Task: estimate the ML-r2SCAN result for Si3Mo in contact with SiO2 (remark: a learned potential made the glass).
Answer: rigid work of separation 0.48 J m-2

Q: What does ML-r2SCAN give for Re3Ru in contact with HfSiO4, with 2 interfacial O atoms per nm² (remark: a learned potential made the glass)?
A: The rigid work of separation is 1.28 J m-2.

Q: What does ML-r2SCAN give for crystalline IrN on amorphous HfSiO4 (remark: a learned potential made the glass)?
A: The rigid work of separation is 1.04 J m-2.

Q: What does ML-r2SCAN give for Mg3Au in contact with Al2O3, with 7 interfacial O atoms per nm² (remark: a learned potential made the glass)?
A: The rigid work of separation is 3.08 J m-2.

Task: estimate the ML-r2SCAN result for crystalline Lu3MoN4 on amorphous ZrO2 with 4.5 O/nm² between them (remark: a learned potential made the glass).
Answer: rigid work of separation 5.19 J m-2

Task: estimate the ML-r2SCAN result for crystalline BeW in contact with HfO2, with 7 interfacial O atoms per nm² (remark: a learned potential made the glass).
Answer: rigid work of separation 2.60 J m-2

Q: What does ML-r2SCAN give for crystalline Zr3ScC4 on amorphous HfO2 (remark: a learned potential made the glass)?
A: The rigid work of separation is 3.59 J m-2.

Task: estimate the ML-r2SCAN result for Lu3Rh on amorphous Al2O3 (remark: a learned potential made the glass).
Answer: rigid work of separation 3.54 J m-2

Task: estimate the ML-r2SCAN result for crystalline IrAlN2 on amorphous HfO2 (remark: a learned potential made the glass).
Answer: rigid work of separation 2.73 J m-2

Task: estimate the ML-r2SCAN result for CaAu in contact with SiO2 (remark: a learned potential made the glass).
Answer: rigid work of separation 1.91 J m-2

Task: estimate the ML-r2SCAN result for Pd3Al on amorphous ZrO2 with 7 O/nm² between them (remark: a learned potential made the glass).
Answer: rigid work of separation 3.74 J m-2

Q: What does ML-r2SCAN give for crystalline NbVTi2 in contact with HfO2 (remark: a learned potential made the glass)?
A: The rigid work of separation is 3.98 J m-2.

Q: What does ML-r2SCAN give for largely disordered AlAu on amorphous ZrO2 (remark: a learned potential made the glass)?
A: The rigid work of separation is 2.32 J m-2.

Task: estimate the ML-r2SCAN result for MnZr in contact with Al2O3 (remark: a learned potential made the glass).
Answer: rigid work of separation 3.11 J m-2

Q: What does ML-r2SCAN give for La3Zr in contact with ZrO2 (remark: a learned potential made the glass)?
A: The rigid work of separation is 3.82 J m-2.

Q: What does ML-r2SCAN give for crystalline RuTa in contact with ZrO2, with 2 interfacial O atoms per nm² (remark: a learned potential made the glass)?
A: The rigid work of separation is 3.68 J m-2.